{"formula": "Ag2NbSbO6", "sg": "R-3", "case": "temperature: 300", "xc": "ML-r2SCAN meta-GGA", "average LTC at 300 K excluding isotope scattering, from r2SCAN Boltzmann transport calculations [W/mK]": 3.3}